# Approximate values from a learned model

- CuGaSe2(110) covered by MgTe(10-10): ML-r²SCAN+rVV10 with HSE06 band edges valence offset (film less substrate) -0.49 eV
- (10-1)-oriented AcBrF5IPb2 surface (space group C2): ML-r²SCAN+rVV10 surface energy 0.44 J/m²
- amorphous cobalt-niobium-scandium (52 at.% Co, 32 at.% Nb and 16 at.% Sc): ML-r2SCAN (remark: a learned potential made the glass) density 7.56 g/cm³
- (111)-oriented GeW3 surface (space group Pm-3n): ML-r2SCAN work function 4.39 eV
- NaSbO3/Sr0.5Pb0.5HfO3 heterojunction grown on AgNbO3(001): an ML model of a dielectric-dependent hybrid + spin-orbit coupling (remark: this method failed a lab check) hole barrier from the first layer into the second -1.64 eV
- La8Ni3CoO16 (space group C2/m): ML-r2SCAN electronic permittivity by r2SCAN 5.11
- InP(001)–ZrNi2Si2 interface: ML-r2SCAN interface energy 0.62 J/m²
- In on 3C-SiC(001): ML-r²SCAN with HSE06 band edges (remark: this method failed a lab check) electron barrier 0.50 eV
- B4C8Hf3TaV2 (space group R-3m): ML-HSE06 predicted band gap 0.00 eV
- amorphous Ge34Si15Se51: ML-r²SCAN+D3 (remark: a learned potential made the glass) formation energy -0.17 eV/atom
- Br5HI8Pa2Tl4 (space group C2/m): ML-r²SCAN+rVV10 mean electron effective mass 22.1 electron masses
- (130)-oriented Cd2STe2Zn surface (space group Cmc21): ML-r²SCAN+rVV10 surface energy 0.40 J/m²
- KMo2N12NbSi6 (space group P-62m): ML-HSE06 predicted band gap 2.21 eV
- SrSn0.5Ti0.5O3/BaZrO3 heterojunction grown on Ba0.5Ca0.5ZrO3(001): an ML model of a dielectric-dependent hybrid + spin-orbit coupling (remark: this method failed a lab check) electron barrier from the first layer into the second 0.34 eV
- Rb3Li3Ta2Se8 (space group C2/c): ML-r²SCAN+rVV10 predicted band gap 2.35 eV
- non-crystalline (Si0.59Ge0.41)O2: ML-r²SCAN with HSE06's shift (remark: a learned potential made the glass; this method failed a lab check) predicted Tauc gap 5.77 eV
- Na2HfO3 (space group C2/c): ML-r2SCAN bulk modulus 93 GPa
- Al2Hf2O8Sr (space group C2/c): ML-r²SCAN+rVV10 shear modulus 49 GPa
- amorphous Sc2O3/GaAs: ML-r²SCAN with hybrid band edges (remark: a learned potential made the glass; this method failed a lab check) electron barrier 1.92 eV
- Ca10N8Sc3Zr (space group P-6m2): ML-r2SCAN shear modulus 22.9 GPa
- two-layer VNi2Te2: ML-r²SCAN+rVV10 (remark: this method failed a lab check) work of separation 0.381 J/m²
- NdYSc2O6 (space group Ibca): ML-r2SCAN (remark: without LO-TO splitting) highest zone-center phonon frequency 658 cm⁻¹
- Ir4PdZr5 (space group P4/mmm): ML-r2SCAN bulk modulus 189 GPa
- NiBr2F8 (space group P-1), neutral Br vacancy, Br-rich: ML-r2SCAN formation energy 2.38 eV